Estimates, from a fitted model

Columns: ML-estimated bulk modulus [GPa]; ML-estimated heat of formation [eV/atom]
Dy1 Ga1 O4 180, -2.61
As1 Rb1 Se3 14, -0.56
C2 Mo1 Ni1 270, -0.05
Hf0.2Zr0.83Se2 36, -1.49
Ga1 Mo1 Si1 170, -0.35
Ge2 N6 Sr4 Zn1 100, -0.76
Cu5 Sb8 65, -0.05
Cr2PbO4 130, -2.00
Mg2.91Hg0.09Sb0.995Bi0.995Te0.01 44, -0.42
C1 Fe2 Ge1 170, -0.02
N1 V3 230, -0.73
Hg4 Te1 34, -0.03
Sn5Te4S 39, -0.34
Na1 O5 Pr1 Rb1 Ta1 79, -2.99
Ba1 H9 Mn1 27, -0.18
tetragonal S4 Tb1 V1 (I41/amd, no. 141) 63, -1.42
SrZrF6 41, -4.09
Ir3 N1 350, 0.24
Pb1 Se3 V1 41, -0.63
Cr2 N3 Zr2 200, -1.22
Be1 Br2 O6 19, -0.52
Cd2 Fe1 H6 59, 0.04
Cu1 Ta1 180, 0.01
K2.4Rb0.6YF6 32, -3.58